Estimates for ideal, clean interfaces

estimated r2SCAN+rVV10 predicts that I-4 BPO4 (100) on Fm-3m Mg2Ge (110) has a work of separation of 1 J m⁻².
estimated r2SCAN+rVV10 predicts that P-3m1 Ag2F (01-11) on Immm V3B4 (110) has a work of separation of 2.4 J m⁻².